Provenance: each value below was estimated by a machine-learned model emulating the named method, and none was calculated or measured. Some random noise has been added.

Using estimated r2SCAN, we find that the interface segregation energy for one C atom in an interstitial position at the Si(111) face beneath a layer of Hf3Si2 (remark: an idealized interface) is -2.83 eV.
For Zn substituting for Si in the interfacial region of ErAu (relaxed from COD 1510124)/Si(111) (remark: an idealized interface), we find the estimated r2SCAN segregation energy to be -1.8 eV.
The estimated r2SCAN minimum segregation energy (interface minus semiconductor interior, at the most favourable site) for an interface between Nb5Si3 and Ge(111) containing one Hf atom in an interstitial position (remark: an idealized interface) is about -2.6 eV.
Our estimated r2SCAN estimate of the minimum segregation energy (interface minus semiconductor interior, at the most favourable site) for Ni at an interstitial site at an interface site in the Cd (hcp)/Ge(001) stack (remark: an idealized interface) is -1.2 eV.
[estimated r2SCAN] The dopant segregation energy for the Pt (fcc)/Ge(001) interface with Be at a site normally held by Ge (remark: an idealized interface) is -1.3 eV.
For the LaGe/Si(001) heterointerface hosting the N_i defect (remark: an idealized interface), the estimated r2SCAN solute segregation energy (energy with the dopant at its preferred interface site less that with it in the semiconductor) is -2.6 eV.
Note that the estimated r2SCAN segregation energy per dopant atom for a single Sn atom replacing Si at an interface site in the Cr/SiGe(110) stack (remark: an idealized interface) is about -0.1 eV.
The segregation energy per dopant atom for substitutional Bi on the Si site at the plane of contact between amorphous Al0.6Hf0.4O1.7 and SiGe(001) (remark: an idealized interface; a learned potential made the glass), according to estimated r2SCAN, is -0.7 eV.
Checked the estimated r2SCAN segregation energy (final minus initial energy as the dopant leaves the semiconductor interior for the best interface site) for Na at an interstitial site sitting between the Ta5Sb4 film and the Ge(111) surface (remark: an idealized interface) and got about -1.7 eV.
Our estimated r2SCAN estimate of the segregation energy (negative when the best interface site is more stable than a site inside the semiconductor) for the Pd interstitial at the interface of Ge(001) with an overlayer of Sr (remark: an idealized interface) is -2.3 eV.
Modelling the Ru_i defect at the interface between ZrW2 and Si(110) (remark: an idealized interface) with estimated r2SCAN, one finds that the energy of segregation (dopant at the optimal interface site minus dopant in the semiconductor) is about -3.7 eV.
The estimated r2SCAN value of the minimum segregation energy (interface minus semiconductor interior, at the most favourable site) for an extra Sc atom between lattice sites where HfRh3 meets Si(110) (remark: an idealized interface) is -3.1 eV.
Estimated r2SCAN | an extra C atom between lattice sites located at the Si(001)/amorphous Ga0.7La0.3O1.5 boundary (remark: an idealized interface; a learned potential made the glass) | segregation energy (minimum dopant energy over interface sites minus its energy within the semiconductor) | -0.4 eV
Result for an interstitial Co atom at the interface that SiGe(001) forms with amorphous La0.6Sc0.4O1.5 (remark: an idealized interface; a learned potential made the glass), estimated r2SCAN level, segregation energy (best interface site versus semiconductor bulk, negative values favour pile-up): -1.2 eV.
If estimated r2SCAN is used for Be on a host lattice site at the plane of contact between amorphous In0.8Nb0.2O1.7 and Si(001) (remark: an idealized interface; a learned potential made the glass), the resulting dopant segregation energy is -2.1 eV.
Turning to the Al interstitial at the interface of Si(111) with an overlayer of ScPd3 (remark: an idealized interface), the estimated r2SCAN segregation energy (minimum dopant energy over interface sites minus its energy within the semiconductor) amounts to -3.7 eV.
The short answer is that the estimated r2SCAN segregation energy per dopant atom for a single Ge atom replacing Si where Zr5Pb3 meets Si(001) (remark: an idealized interface) is -0.1 eV.
